Estimates, from a fitted model

Columns: ML-estimated total thermal conductivity [W/m·K]; ML-estimated bulk modulus [GPa]; ML-estimated highest phonon frequency [cm⁻¹]; ML-estimated coefficient of linear thermal expansion [10⁻⁶/K]
La3B5O12 4.86 131 1300 8.6
GeSiTe$_{3}$ 1.31 28.2 490 14.1
Pr$_{2}$Mo$_{2}$S$_{7}$ 2.05 87 430 10.7
NiS$_{1.71}$Se$_{0.29}$ 3.97 87 460 11.8
K2Re3Se4I3 0.81 16.1 310 28.1
Rb$_{4}$CuBiSO$_{7}$ 0.75 33.9 1000 22.3
CsCr$_{2}$P$_{2}$ 4.28 38.0 400 20.1
Ca$_{4}$GdPr$_{3}$O$_{10}$ 1.32 117 620 10.7